Surrogate-model predictions

Within ML-r²SCAN+rVV10, Immm Ti3B4(001) on Pmc21 ScAlN2(010) [wurtzite (10-10)] (remark: this method failed a lab check: work of separation) is found to have a W_sep of 1.98 J/m².